ML-r2SCAN with hybrid band edges predicts that the interface between Ba$_{2}$Sm$_{2}$O$_{5}$ and 4H-SiC (remark: a learned potential made the glass; this method failed a lab check; 4f levels left out) has a conduction-edge offset (Ba$_{2}$Sm$_{2}$O$_{5}$ minus 4H-SiC) of -0.39 eV.
ML-r2SCAN with hybrid band edges predicts that the interface between Sm$_{0.6}$Ga$_{0.4}$O$_{0.91}$N$_{0.39}$ and GaN (remark: a learned potential made the glass; this method failed a lab check; 4f levels left out) has a conduction-edge offset (Sm$_{0.6}$Ga$_{0.4}$O$_{0.91}$N$_{0.39}$ minus GaN) of 0.80 eV.